Approximate values: calculated results with some random noise added.

If you need the Q_d for Nb migration by the vacancy mechanism in Pt (Fm-3m, fcc, on Pt's site, paired with a vacancy of Pt) (remark: The lowest form has the vacancy as far from the guest as the definition allows, so they may repel, and be kept together only by the definition), approximate r²SCAN gives about 2.73 eV.
Here the Q_d for vacancy-assisted diffusion of substitutional ruthenium on silver sites in fcc Ag (Fm-3m, no. 225) is given by approximate r²SCAN as 2.2 eV.
The approximate r²SCAN data give the Q_d for vacancy-assisted diffusion of substitutional gold on niobium sites in bcc Nb (Im-3m, no. 229) as about 3.8 eV.
For vacancy-assisted diffusion of substitutional titanium on silver sites in fcc Ag (Fm-3m, no. 225), the Q_d expected from approximate r²SCAN is about 1.7 eV.
The approximate r²SCAN functional places the Q_d for vacancy-assisted diffusion of substitutional molybdenum on silver sites in fcc Ag (Fm-3m, no. 225) at 1.62 eV.
The value we adopt for the approximate r²SCAN Q_d of vacancy-assisted diffusion of substitutional platinum on silver sites in fcc Ag (Fm-3m, no. 225) is 2.74 eV.
The approximate r²SCAN prediction for the Q_d of Zn migration by the vacancy mechanism in Ta (Im-3m, bcc, on Ta's site, paired with a vacancy of Ta) is 3.51 eV.
Checked the approximate r²SCAN Q_d for vacancy-assisted diffusion of substitutional platinum on ruthenium sites in hcp Ru (P63/mmc, no. 194) and got 5.50 eV.
At the approximate r²SCAN level, the Q_d for Zn migration by the vacancy mechanism in Ni (Fm-3m, fcc, on Ni's site, paired with a vacancy of Ni) is 2.6 eV.
For the Q_d of vacancy-assisted diffusion of substitutional vanadium on iridium sites in fcc Ir (Fm-3m, no. 225), approximate r²SCAN yields about 4.23 eV.
Modelling Cu migration by the vacancy mechanism in Ag (Fm-3m, fcc, on Ag's site, paired with a vacancy of Ag) with approximate r²SCAN, one finds that the Q_d is 1.6 eV.
Checked the approximate r²SCAN Q_d for vacancy-assisted diffusion of substitutional vanadium on aluminum sites in fcc Al (Fm-3m, no. 225) and got about 2.61 eV.
